Estimates from a network trained on simulations for possibly hypothetical materials (not simulated directly).

Task: estimate the ML-r²SCAN result for RhOCl (space group F-43m).
Answer: bulk modulus B 67 GPa